Estimates from a network trained on simulations for possibly hypothetical materials (not calculations):

Within ML-r2SCAN+rVV10, a neutral Ag monovacancy in In₃AgS₅ (Cm, #8) (Ag-rich) is found to have a formation energy E_f of 0.6 eV. A neutral Ir monovacancy in RhIr₂Ga₆ (P3̄m1, #164) (Ir-rich) was studied in ML-r2SCAN meta-GGA, where its formation energy E_f equals 1.5 eV. A neutral N monovacancy in BiSrBa₂N (P4/mmm, #123) (N-rich) was studied in ML-r2SCAN meta-GGA, where its formation energy E_f equals 1.7 eV. Within ML-r2SCAN meta-GGA, a neutral Al vacancy in Al2Zn2Ni7Ge6 (P4/mmm) (Al-rich) is found to have a formation energy E_f of 1.1 eV. Within ML-r2SCAN+rVV10, a neutral Te monovacancy in K₂HfCu₄Ag₂Te₈Pb (P4₂/mcm, #132) (Te-rich) is found to have a formation energy E_f of 1.6 eV. Within ML-r2SCAN meta-GGA, a neutral Se monovacancy in ordered LiGaSe₀.₅S₁.₅ (C2, #5) (Se-rich) is found to have a formation energy E_f of 3.1 eV. A neutral Zn vacancy in CaZnSn (P63mc) (Zn-rich) was studied in ML-r2SCAN meta-GGA, where its formation energy E_f equals 0.8 eV. A neutral Ni monovacancy in SnZn₃Ni₄ (C2/m, #12) (Ni-rich) was studied in ML-r2SCAN meta-GGA, where its formation energy E_f equals 0.5 eV. Within ML-r2SCAN meta-GGA, a neutral Pt monovacancy in PbPtZr₆ (Pm3̄, #200) (Pt-rich) is found to have a formation energy E_f of 4.9 eV. Within ML-r2SCAN meta-GGA, a neutral N vacancy in NbON (C2/m) (N-rich) is found to have a formation energy E_f of 2.4 eV. Within ML-r2SCAN meta-GGA, a neutral Fe monovacancy in Pb₄Fe₂Sc₅ (Pbam, #55) (Fe-rich) is found to have a formation energy E_f of 0.2 eV. A neutral N monovacancy in Zr₇Hf₂Mg₃Li₁₂N₁₈ (Cm, #8) (N-rich) was studied in ML-r2SCAN meta-GGA, where its formation energy E_f equals 4.1 eV.